Surrogate-model predictions

## ZrC(100) with a Mo3Si(100) overlayer
surrogate r2SCAN+rVV10 results
work of interfacial separation: 3.76 J m⁻²